Machine-learning estimates, not calculations

compound & symmetry & system & theory & remark & result \\
\hline
wurtzite GaN & - & Sn-N pair (Sn_Ga–N_i) & ML-HSE06 & shallow levels aren't counted & transition level above valence band (+1/0) 1.79 eV \\
zinc blende GaSb & No. 216 & B-Ti pair (BGa–TiGa) & surrogate HSE06 & - & binding energy (positive if they attract) (B_Ga(0) + Ti_Ga(+1) → B_Ga–Ti_Ga(+1)) -0.02 eV \\
WC-type TaN & No. 187 & vacancy-mediated B diffusion on the N sublattice & ML-predicted r²SCAN & - & migration barrier 4.44 eV \\
monoclinic ZrO2 & P21/c & Ag on Zr's site next to Se on O's site & ML-predicted HSE06 & - & binding energy (positive if they attract) (Ag_Zr(-1) + Se_O(+4) → Ag_Zr–Se_O(+3)) 2.96 eV \\
theta-Al2O3 & C2/m & Si on Al's site next to Sr on Al's site & estimated HSE06 & shallow levels aren't counted & transition level above valence band (+2/+1) 0.28 eV \\
zinc blende ZnSe & No. 216 & Ge hopping between interstitial positions, 2- charge state & ML-estimated r²SCAN & - & migration barrier 0.94 eV \\
zinc blende InP & No. 216 & vacancy-mediated W diffusion on the In sublattice, neutral charge state & ML-predicted r²SCAN & - & migration barrier 2.16 eV \\
w-AlN & - & W-Y pair (WAl–YAl) & ML-predicted HSE06 & shallow levels aren't counted & transition level above valence band (-1/-2) 5.35 eV \\